Estimates, from a fitted model

Columns: ML-estimated volume per atom [Å³]; ML-estimated formation enthalpy [eV/at.]; ML-estimated Young's modulus [GPa]
Sr3Sc2Cu2P2O5: 15.3 -2.53 130
Pr2Ni2Pb: 22 -0.47 70
Na3BrCl2O6: 16.0 -0.84 28
Cu5Se4V2N12: 15.1 0.17 53
Rb2MoC2S5O4: 22 -1.12 21
CaH8S4Cl2: 16.3 -0.66 17
RbHCS2O4F2: 15.3 -1.42 18
Rb1.25H0.75O3 (Cmc2_1): 16.4 -0.92 23
Ba2ZrTi2Si4: 23 -0.65 120
Fe4Cu2Mo3O12: 11.3 -1.66 120
Cs2BeSnO4: 17.4 -2.17 79
K2MnSi2O6: 14.8 -2.76 77
H8PtC2NO3 (Pbca): 9.1 -0.60 24
VC4Cl2O4: 17.6 -0.93 19
Tb5Mg6Co2: 24 -0.16 61
Pb0.95Tl0.05Te0.55Se0.35S0.1: 31 -0.40 59
Nb2O15P2Zn5: 12.2 -2.35 110
Er11Ga10: 23 -0.68 110
YVSe2O: 17.9 -2.09 110
Na2PdP4O8: 14.3 -2.11 40
KFe3Te3: 25 -0.39 32
GaNiSb2Br4: 29 -0.62 28
MoF8Al5SeNCl3: 16.2 -2.68 66
SrGe2As: 25 -0.56 73